These calculated values have been blurred a little, so none is exact

{"compound": "2H-AlN", "system": "C_N–C_N", "method": "approximate hybrid DFT (HSE06)", "binding energy for Fermi energy at the conduction band edge (energy cost of separating the pair) [eV]": -0.63}
{"compound": "bixbyite Sc₂O₃", "system": "Zr_Sc–Si_Sc", "method": "approximate hybrid DFT (HSE06)", "(1+/0) donor level above the valence band [eV]": 5.21}
{"compound": "hexagonal GaN", "system": "Gaᵢ–C_N", "method": "approximate hybrid DFT (HSE06)", "(2+/0) transition level below the conduction band [eV]": 0.75}
{"compound": "C", "space_group": "Fd-3m", "system": "B on C's site next to interstitial H", "method": "approximate hybrid DFT (HSE06)", "binding energy for (B_C–Hᵢ)²⁻ from B_C¹⁻ + Hᵢ¹⁻ (energy cost of separating the pair) [eV]": -1.27}
{"compound": "monoclinic HfO2", "space_group": "P21/c", "system": "Si on Hf's site next to Y on Hf's site", "method": "approximate hybrid DFT (HSE06)", "binding energy for (Si_Hf–Y_Hf)¹⁻ from Si_Hf⁰ + Y_Hf¹⁻ (energy cost of separating the pair) [eV]": 0.17}
{"compound": "rutile SnO2", "space_group": "P42/mnm", "system": "N on O's site next to interstitial H", "method": "approximate hybrid DFT (HSE06)", "binding energy for neutral defects (energy cost of separating the pair) [eV]": 2.64}
{"compound": "Ga1 In1 O4 Zn1", "space_group": "P2/m", "system": "Mg_Zn–Ga_Zn, ordered alloy structure", "method": "approximate hybrid DFT (HSE06)", "binding energy for neutral defects (energy cost of separating the pair) [eV]": -0.86}
{"compound": "alpha-quartz SiO₂", "space_group": "P3₂21", "system": "F_O–C_O", "method": "approximate hybrid DFT (HSE06)", "remark": "the host may rearrange around C_O–F_O(+3); C_O–F_O(+3) may not be converged", "binding energy for (C_O–F_O)³⁺ from C_O²⁺ + F_O¹⁺ (energy cost of separating the pair) [eV]": -1.2}
{"compound": "2H-MoS₂", "system": "Se_S–P_S", "method": "approximate hybrid DFT (HSE06)", "remark": "P_S–Se_S(-1) has its parts in two layers", "binding energy for neutral defects (energy cost of separating the pair) [eV]": -0.22}
{"compound": "HfZrO4", "space_group": "Pc", "system": "C on O's site next to Mg on Hf's site, an ordered alloy", "method": "approximate hybrid DFT (HSE06)", "binding energy for (C_O–Mg_Hf)¹⁻ from C_O¹⁺ + Mg_Hf²⁻ (energy cost of separating the pair) [eV]": 0.8}
{"compound": "2H-WSe₂", "system": "V_Se–N_Se", "method": "approximate hybrid DFT (HSE06)", "binding energy for (N_Se–V_Se)⁰ from N_Se⁰ + V_Se⁰ (energy cost of separating the pair) [eV]": 0.63}
{"compound": "rutile GeO₂", "system": "Sbᵢ migration, net charge +5", "method": "approximate DFT (r2SCAN)", "barrier to migration in the [0 1 0] direction [eV]": 2.68}
{"compound": "zinc-blende SiGe", "space_group": "F4̄3m", "system": "V_Si–P_Ge, ordered alloy structure", "method": "approximate hybrid DFT (HSE06)", "binding energy for (P_Ge–V_Si)¹⁻ from P_Ge¹⁺ + V_Si²⁻ (energy cost of separating the pair) [eV]": 1.41}
{"compound": "corundum (Al₂O₃)", "system": "Zr_Al–Ti_Al", "method": "approximate hybrid DFT (HSE06)", "binding energy for (Ti_Al–Zr_Al)¹⁻ from Ti_Al¹⁻ + Zr_Al⁰ (energy cost of separating the pair) [eV]": 0.85}
{"compound": "diamond cubic Si", "system": "Te_Si–Bi_Si", "method": "approximate hybrid DFT (HSE06)", "binding energy for Fermi energy at the valence band edge (energy cost of separating the pair) [eV]": -1.08}
{"compound": "cubic Y2O3", "space_group": "Ia-3", "system": "Ge on Y's site next to N on O's site", "method": "approximate hybrid DFT (HSE06)", "remark": "Ge_Y–N_O(+5) may not be converged", "(5+/4+) transition level above the valence band [eV]": 0.33}
{"compound": "cubic BAs", "system": "Hᵢ–C_As", "method": "approximate hybrid DFT (HSE06)", "binding energy for Fermi energy at the conduction band edge (energy cost of separating the pair) [eV]": 0.33}
{"compound": "monoclinic Ga₂O₃", "system": "Zr_Ga–Li_Ga", "method": "approximate hybrid DFT (HSE06)", "binding energy for (Li_Ga–Zr_Ga)¹⁺ from Li_Ga⁰ + Zr_Ga¹⁺ (energy cost of separating the pair) [eV]": 0.05}
{"compound": "ZnS", "space_group": "F-43m", "system": "Na migration by the vacancy mechanism, zinc-blende, on Zn's site, paired with a vacancy of Zn, charge -3", "method": "approximate hybrid DFT (HSE06)", "remark": "The guest and the vacancy have formal charges of one sign, so they may repel, and be kept together only by the definition; In r2SCAN a form with the empty site further from the guest, or the host further rearranged, lies up to 0.3 eV below the lowest compact form; The r2SCAN search in 216 sites also met a path whose top is at only about 0.9 eV", "E_m (3D) [eV]": 1.78}
{"compound": "4H-SiC", "space_group": "P6₃mc", "system": "Mg_Si–Ga_Si", "method": "approximate hybrid DFT (HSE06)", "(0/1−) acceptor level below the conduction band [eV]": 1.95}
{"compound": "zinc-blende GaP", "system": "Mg_Ga–Cd_Ga", "method": "approximate hybrid DFT (HSE06)", "(0/1−) acceptor level above the valence band [eV]": 0.12}
{"compound": "monoclinic ZrO₂", "space_group": "P2₁/c", "system": "N_O–Ca_Zr", "method": "approximate hybrid DFT (HSE06)", "(2+/1+) double donor level below the conduction band [eV]": 3.27}
{"compound": "zinc-blende GaAs", "space_group": "F-43m", "system": "Mg on Ga's site next to Zn on Ga's site", "method": "approximate hybrid DFT (HSE06)", "binding energy for (Mg_Ga–Zn_Ga)²⁻ from Mg_Ga¹⁻ + Zn_Ga¹⁻ (energy cost of separating the pair) [eV]": -0.33}
{"compound": "zinc-blende ZnTe", "system": "migration of the Se_Te–V_Te pair, doubly positive", "method": "approximate DFT (r2SCAN)", "E_m (3D) [eV]": 2.04}